Estimates, from a fitted model

fwiw the ML-estimated θ_D of Zr4Cu6As3Pd2O16 is 583 K
entry: Na8CeO6 | ML-estimated Debye temperature Θ_D | 384 K
Ni6Nb6C datasheet
ML-estimated Debye temperature Θ_D (typ.): 520 K
The room-temperature ML-estimated Debye temperature θ_D of Cu0.65Ge0.385Ga0.62S1.9Te0.1 (I-42d) comes to 307 K.
This thesis concerns TbSc, which has an ML-estimated Debye temperature of 200 kelvin.
By comparison, the ML-estimated Debye θ of KGeSeN is 220 K.
Correction: the ML-estimated Debye temperature Θ_D of Al0.04Ga1.96O3 is 564 K.
Reminder to self: ML-estimated Debye characteristic temperature of Sb0.6Cs0.4 = 141 K.
Rh0.67Pt1.2Mn0.8 features an ML-estimated Debye characteristic temperature of 398 kelvins.
Caption: FeIrO3 unit cell. ML-estimated Debye temperature: 433 K.
As for GaPt2Ti (Fm-3m), its ML-estimated Debye temperature is 193 K.